- C2GaSn (Fm-3m, #225): ML-r²SCAN unscreened plasma frequency 6.6 eV
- Hf3Y/a-Al2O3 gate stack, interfacial oxygen 4.5 nm⁻²: ML-r²SCAN (remark: a learned potential made the glass) work of adhesion W_ad for rigid separation 3.2 J/m^2
- La2TlCs3S6 (C2/m, #12): ML-r2SCAN+rVV10 m_h* 2.1 m0
- HfY3P5 (I-42m, #121): ML-r2SCAN+rVV10 estimated band-gap energy 0.0 eV
- Ta5C6 (R-3c): ML-r2SCAN, quasi-harmonic to first order r2SCAN-calculated average linear thermal expansivity at T = 300 K 5 ×10⁻⁶ K⁻¹
- Ho3Mn2Cu12Ni13 (P-6m2): ML-r²SCAN G 64 GPa
- In (I4/mmm), dilute Ir solute: ML-r²SCAN enthalpy of solution from the pure element 0.8 eV
- Zn2RuLa (Pnma, #62), single Ru ↔ La site swap, charge: 0: ML-r²SCAN close anti-site pair energy 3.3 eV